Surrogate-model predictions

formula	symmetry	system	functional	remark	result
θ-Al2O3	-	1NN complex of a single Na interstitial with an interstitial Cu atom	surrogate HSE06	shallow levels aren't counted	thermodynamic charge transition level (+3/+2) from the valence band 1.63 eV
ZrN	Fm-3m	Pt_N bound to a nearest-neighbour N vacancy, rock-salt	ML-estimated r2SCAN	-	migration energy 3.74 eV
zinc-blende GaP	-	C on Ga's site next to Sn on Ga's site	surrogate HSE06	shallow levels aren't counted	ε(+2/0) − E_V 1.19 eV
monoclinic HfO2	-	Sn on Hf's site next to interstitial Ni	estimated HSE06	shallow levels aren't counted	-2/-3 thermodynamic level (from VBM) 5.68 eV
4H-SiC	-	Cl-on-C substitution and one In atom in place of a host Si atom side by side	estimated HSE06	-	complex binding energy for total charge 0 1.27 eV
rutile GeO2	-	W_Ge-Zn_Ge pair	surrogate HSE06	shallow levels aren't counted	thermodynamic charge transition level (+1/0) from the valence band 0.51 eV
ZnO	-	P_Zn-V_Zn pair, q = +1, wurtzite	ML-predicted r2SCAN	-	hopping barrier for long-range diffusion 2.6 eV
C	Fd-3m	F migration by the vacancy mechanism, diamond-cubic, on C's site, paired with a vacancy of C, charge +1	ML-estimated r2SCAN	-	migration enthalpy 5.75 eV
SiGe, ordered as zinc blende (the real alloy is random)	-	complex of silver at a silicon site and the silicon vacancy	ML-estimated HSE06	-	defect-pair binding energy for Ag_Si(0) + v_Si(0) → Ag_Si–v_Si(0) 1.05 eV
alpha-quartz O₂Si	P3₂21	vanadium at an interstitial site complexed with strontium replacing silicon	ML-predicted HSE06	shallow levels aren't counted	(0/+) charge transition level above the VBM 3.14 eV
wurtzite GaN	P63mc	Te on N's site next to Zn on Ga's site	surrogate HSE06	shallow levels aren't counted	transition level above valence band (+1/0) 0.87 eV
2H-MoS2	P63/mmc	Zn at a site normally held by Mo and a single Ta atom replacing Mo on neighbouring sites	ML-estimated HSE06	-	binding energy in the neutral charge state 0.33 eV
Y2O3	-	vacancy-mediated P_O (V_O partner) carrying total charge -1, bixbyite	surrogate r2SCAN	-	hopping barrier for long-range diffusion 2.93 eV
hafnon (HfSiO4)	-	nearest-neighbour configuration of the Fe-on-Hf substitution and one Na atom in place of a host Hf atom	ML-estimated HSE06	-	binding energy associated with Fe_Hf(0) + Na_Hf(-1) → Fe_Hf–Na_Hf(-1) 0.6 eV
Hf0.5Zr0.5O2 in hafnia's polar orthorhombic form, with Hf and Zr in alternate (001) planes	-	N_O substitutional defect directly beside the Cu interstitial	ML-predicted HSE06	-	binding energy evaluated at the host's own trapped hole's level -2.32 eV
anatase TiO2	-	nearest-neighbor pair of a La_Ti substitution and substitutional Cu on the Ti sublattice	ML-predicted HSE06	shallow levels aren't counted	depth of the -3/-4 level below the CBM 1.59 eV